None of the values below was calculated or measured; each is a machine-learned estimate of what the named method would yield. Some random noise has been added.

Estimated pair binding strength (energy by which the neutral pair lies below its separate neutral constituents) for substitutional Mn on the Zn site as a nearest neighbour of a vacancy on the Zn sublattice in ZnO (ML-estimated HSE06): 3.29 eV.
System: Hf0.5Zr0.5O2 in hafnia's polar orthorhombic form, with Hf and Zr in alternate (001) planes containing one S atom in an interstitial position and Sc at a site normally held by Zr as nearest neighbours (remark: all defects neutral); functional: ML-estimated HSE06; pairwise binding energy: 1.96 eV.
The ML-estimated HSE06 neutral complex binding energy for a complex of interstitial Li and the F-on-O substitution at nearest-neighbour separation in litharge-type SnO is about 0.6 eV.
Within the ML-estimated HSE06 approximation, the pairwise binding energy for the Mn interstitial as a nearest neighbour of an interstitial Li atom in anatase TiO2 (remark: all defects neutral) takes the value about 0.3 eV.
For a system consisting of the nearest-neighbour configuration of As at a site normally held by Se and one N atom in place of a host Se atom in ZnSe, the ML-estimated HSE06 pair binding strength (energy by which the neutral pair lies below its separate neutral constituents) is 0.6 eV.
ML-estimated HSE06 puts the pair stabilization energy (energy saved by combining two neutral defects into a neutral complex) for litharge-type SnO containing the Sn monovacancy and one Pt atom in place of a host Sn atom as nearest neighbours at 0.40 eV.
We report the ML-estimated HSE06 association energy (energy released on pairing, with all species neutral) for one Li atom adsorbed on the sheet adjacent to a single Be atom replacing Te in monolayer MoTe2 as 1.76 eV.
ML-estimated HSE06 predicts the neutral-pair binding energy for Zn at an interstitial site next to interstitial Pt in AlN to be about 1.84 eV.
As for Ca substituting for Ga paired with one Sn atom in place of a host Ga atom at nearest-neighbour distance in Ga2O3 (C2/m), the neutral-pair binding energy with ML-estimated HSE06 comes out at 3.1 eV.
We consider Na occupying one Zn site and a single Ag atom replacing In on neighbouring sites in InGaZnO4 (P2/m), for which the ML-estimated HSE06 pair stabilization energy (energy saved by combining two neutral defects into a neutral complex) is 0.84 eV.
Note that the ML-estimated HSE06 neutral-state binding energy for the As-on-S substitution immediately neighbouring an extra S atom between lattice sites in zinc-blende ZnS is 1.2 eV.
Property: complex binding energy (sum of the two neutral formation energies minus that of the neutral pair); system: the centre in zinc-blende GaP resulting from the capture of the Nb interstitial by a vacant Ga site; ML-estimated HSE06 value: about 5.3 eV.
Applied to one H atom in an interstitial position in the first coordination shell of a single S interstitial in cuprite Cu2O, ML-estimated HSE06 gives the association energy (energy released on pairing, with all species neutral) as 2.4 eV.
